Compound	Symmetry	Case	Theory	Remark	Result
CeYN2	R-3m, no. 166	-	ML-r2SCAN	-	G-modulus 98 GPa
HgGa2Se3	C2/m	Se vacancy	ML-HSE06	further charges may be stable	ε(+/0) − E_v 0.33 eV
NaAlMo3O11	P2_1, no. 4	-	ML-HSE06	-	clamped-ion dielectric permittivity ε(∞) 2.96
cubic TaN (100)/ZnAl2Te4 (100)	-	-	ML-r2SCAN+rVV10	this method failed a lab check	separation work 0.73 J m-2
MgIn2GaRh5	P6_3/mmc, no. 194	-	ML-r2SCAN	-	bulk modulus B 159 GPa
AgCuCdSiTe4	I-4, no. 82	Ce(Cd) defect	ML-r2SCAN+rVV10 with HSE06 band edges	further charges may be stable	ε(+/0) − E_v 1.05 eV
monolayer MoSe2 on Ni(111)	-	-	ML-r2SCAN+rVV10	-	unrelaxed work of separation W_sep 1.24 J m-2
Sc3Ti17Si2Ge3	I-4, no. 82	Sc–Ti antisite pair, charge: 0	ML-r2SCAN	-	defect formation energy E_form of a closely spaced antisite pair 0.09 eV
KBr (110) contacted by LaNi2 (110)	-	-	ML-r2SCAN+rVV10 with HSE06 band edges	this method failed a lab check	electron injection barrier 1.00 eV
SiSe2 (010) contacted by PdCu3 (100)	-	-	ML-r2SCAN+rVV10 with HSE06 band edges	this method failed a lab check	electron injection barrier 0.80 eV
Co4BeSi8	Pm-3m, no. 221	Be–Co antisite pair, charge: 0	ML-r2SCAN	-	defect formation energy E_form of a closely spaced antisite pair 1.02 eV
Hf3Zn8Ga5Pt	Cmmm, no. 65	-	ML-r2SCAN	-	bulk modulus B 119 GPa
Sc	P6/mmm, no. 191	dilute Si impurity	ML-r2SCAN	-	ΔH_sol (elemental solute reference) -1.41 eV
LiH2PO4	Pna21	at 300 K	ML-r2SCAN	-	k_L (no isotope scattering) 2.57 W/m·K
amorphous As-Te-Se (32 at.% Te and 30 at.% Se, balance As)	-	-	ML-r2SCAN+D3	a learned potential made the glass	predicted bandgap without tail states 1.25 eV
Fe5CoGaGe	Pmm2, no. 25	-	ML-r2SCAN	-	G-modulus 65 GPa
TiTaN	Pnma, no. 62	-	ML-HSE06	-	predicted electronic band gap 0.00 eV
C32H22CuN8O4S4	P1, no. 1	-	ML-r2SCAN+rVV10	-	effective hole mass 10.9 m_e
zircon-type SmVO4	-	-	ML-r2SCAN	-	clamped-ion dielectric permittivity ε(∞) 3.92
ZnGa2O4	Fd-3m, no. 227	B(O) defect	ML-r2SCAN with HSE06 band edges	further charges may be stable	ε(+/0) − E_v 2.85 eV
Mo4Ir3Si5	C2/m, no. 12	-	ML-r2SCAN	-	predicted electronic band gap 0.00 eV
Rb2KReO4	I-4, no. 82	Rb–Re antisite pair, charge: 0	ML-r2SCAN	-	defect formation energy E_form of a closely spaced antisite pair 4.93 eV
ScMgCa14	P4/mmm, no. 123	-	ML-r2SCAN	-	ΔE_f 0.05 eV per atom
RbSr4Nb2In3O14	P2_1/c, no. 14	-	ML-r2SCAN	-	effective hole mass 3.07 m_e
SrTi(BiO3)2	Pmn2_1, no. 31	temperature: 300	ML-r2SCAN	-	κ_L (avg., isotopically pure, 300 K, r2SCAN-BTE) 1.64 W/m·K
amorphous B-P-Si (33 at.% P and 17 at.% Si, balance B)	-	-	ML-r2SCAN	a learned potential made the glass; the modulus is about 15% above a fully relaxed glass's	Young modulus 123 GPa
CdMgS (12.5% Cd)/GeSn (9.375% Sn) heterostructure on In0.25Ga0.75As(110)	-	-	ML-HSE06 with spin–orbit coupling	this method failed a lab check	valence-band edge of Cd0.125Mg0.875S above that of Ge0.90625Sn0.09375 -2.48 eV
Nb15IrC8	Cm, no. 8	-	ML-PBEsol	-	G-modulus 113 GPa
crystalline SnNb gate electrode on ZrO2	-	-	ML-r2SCAN	a learned potential made the glass; this method failed a lab check	effective work function 4.09 eV
Sn4GeS6	Cc, no. 9	Sn(Ge) defect	ML-DD-RSH-CAM	further charges may be stable	ε(0/-) − E_v 1.48 eV
La2Y5	C2/m, no. 12	-	ML-r2SCAN	-	ΔE_f 0.05 eV per atom
Y2NiGa10(110)	I4/mmm, no. 139	-	ML-r2SCAN	-	surface formation energy 0.87 J m-2